Estimated by a model fitted to DFT

* zinc-blende InP, Ni interstitial carrying total charge 0: ML-estimated r2SCAN migration barrier 0.74 eV
* α-CaF2, Be atom at an interstitial site paired with a F_i interstitial: ML-estimated HSE06 (remark: shallow levels aren't counted) +2/+1 ionization level above the VBM 0.51 eV